Machine-learning estimates, not calculations

According to ML-r²SCAN+rVV10, trigonal SrZn$_2$P$_2$(0001) covered by orthorhombic Cu$_3$Ge(001) (remark: this method failed a lab check: work of separation) has a work of separation W$_{sep}$ of 1.31 J/m2.

At the ML-r²SCAN+rVV10 level, Bi(0001) on Pd-ended PdCoO2(0001) (delafossite structure) (remark: this method has passed no lab check, and failed one on pairs that react) shows a work of separation W$_{sep}$ of 2.61 J/m2.